Task: estimate the ML-r²SCAN result for Y3Mg4Sn4 (space group Immm).
Answer: plasma frequency 2.89 eV

Task: estimate the ML-r2SCAN+rVV10, from the Fermi surface result for ordered AcTe0.5Se0.5 (space group R-3m).
Answer: mean plasma frequency 3.61 eV

Q: What does ML-r²SCAN give for SrMgMn2Ge2 (space group P-3m1)?
A: The plasma frequency is 1.83 eV.

Q: What does ML-r²SCAN give for Fe5AsTe3 (space group P4mm)?
A: The plasma frequency is 1.76 eV.